{"compound": "Mg8Eu3La", "space_group": "No. 60", "method": "ML-DFT (r2SCAN)", "imaginary part of the dielectric function at 633 nm": 13.3}